Surrogate-model predictions

| compound | method | remark | work of separation [J/m²] |
|---|---|---|---|
| ferroelectric orthorhombic ZrO2(100)/monoclinic ZnV2O6(001) interface | ML-estimated r²SCAN+rVV10 | - | 1.36 |
| trigonal MgI2(0001)/tetragonal ZnF2(101) interface | ML-estimated r²SCAN+rVV10 | - | 0.26 |
| perovskite SrBiO3(010)/cubic Y2O3(110) interface | ML-estimated r²SCAN+rVV10 | - | 1.22 |
| rhombohedral Ge4As2Te7(0001)/wurtzite CuI(0001)B interface | ML-estimated r²SCAN+rVV10 | - | 0.23 |
| hexagonal YGa2(10-11)/monoclinic Ni3Sn4(20-1) interface | ML-estimated r²SCAN+rVV10 | - | 2.17 |
| β-WP2(010)/hexagonal Pm(0001) interface | ML-estimated r²SCAN+rVV10 | - | 3.09 |
| orthorhombic YCuS2(100)/tetragonal PbTiO3(100) interface | ML-estimated r²SCAN+rVV10 | - | 1.18 |
| trigonal HfTe2(0001)/cementite-type Cr3C(010) interface | ML-estimated r²SCAN+rVV10 | - | 1.83 |
| trigonal Te(10-10)/orthorhombic LaYO3(001) interface | ML-estimated r²SCAN+rVV10 | - | 0.71 |
| CsCl-type ThTe(111)/L10 MnPt(110) interface | ML-estimated r²SCAN+rVV10 | - | 2.79 |
| CsCl-type NdCd(110)/hexagonal AuSn(0001) interface | ML-estimated r²SCAN+rVV10 | - | 2.47 |
| trigonal TiTe2(0001)/orthorhombic MgTi2O5(001) interface | ML-estimated r²SCAN+rVV10 | this method failed a lab check: work of separation | 0.31 |
| tetragonal Mn2Au(001)/orthorhombic SrZnO2(101) interface | ML-estimated r²SCAN+rVV10 | this method failed a lab check: work of separation | 2.14 |
| orthorhombic Sc2Se3(001)/rhombohedral CaCN2(11-20) interface | ML-estimated r²SCAN+rVV10 | - | 0.66 |
| Pm-3n V3Sn(100) on Pnma SrRuO3(010) | ML-estimated r²SCAN+rVV10 | - | 4.45 |
| P42/mnm RuO2(110) on Pm-3m MgAu(100) | ML-estimated r²SCAN+rVV10 | - | 3.75 |
| Al(001) on top of YSi(111) | ML-estimated r²SCAN+rVV10 | this method has passed no lab check, and failed one on pairs that react | 1.89 |
| tetragonal TaP(001)/CaFe2O4-type SrY2O4(001) interface | ML-estimated r²SCAN+rVV10 | this method failed a lab check: work of separation | 2.49 |
| orthorhombic AlGaN2(100) [wurtzite (11-20)]/β-TeO3(01-12) interface | ML-estimated r²SCAN+rVV10 | - | 3.5 |
| tetragonal TiSb2(112)/monoclinic TaSe3(001) interface | ML-estimated r²SCAN+rVV10 | - | 0.66 |
| tetragonal CuAl2(101)/antifluorite Ir2P(100) interface | ML-estimated r²SCAN+rVV10 | - | 5.17 |
| rhombohedral NiS(11-20)/tetragonal ZnCN2(110) interface | ML-estimated r²SCAN+rVV10 | this method failed a lab check: work of separation | 0.43 |
| Cmcm HfGe2(010) on Pm-3m LaSn3(100) | ML-estimated r²SCAN+rVV10 | - | 1.85 |
| Al(001) on top of TaN-ended Ta2N(−12−11) | ML-estimated r²SCAN+rVV10 | this method has passed no lab check, and failed one on pairs that react | 3.09 |
| Fm-3m Pt(111) on I4/mmm ZrH2(112) | ML-estimated r²SCAN+rVV10 | - | 3.84 |
| tetragonal V8N(100)/tetragonal PdHg(111) interface | ML-estimated r²SCAN+rVV10 | - | 3.71 |
| rhombohedral Bi(0001)/L12 NbIr3(110) interface | ML-estimated r²SCAN+rVV10 | - | 2.97 |
| hexagonal BaAgSb(10-12)/orthorhombic PbBr2(101) interface | ML-estimated r²SCAN+rVV10 | - | 0.85 |
| Sc(0001) on TiO2(101) (anatase structure) | ML-estimated r²SCAN+rVV10 | this method failed a lab check: a work of adhesion's change between two substrates | 2.86 |
| cubic ScPd3(111)/hexagonal WN(0001) interface | ML-estimated r²SCAN+rVV10 | - | 5.01 |
| Immm Ti3B4(001) on P3121 BaZnO2(10-10) | ML-estimated r²SCAN+rVV10 | this method failed a lab check: work of separation | 2.73 |
| cubic Cu3Au(111)/tetragonal CuAu(110) interface | ML-estimated r²SCAN+rVV10 | - | 2.85 |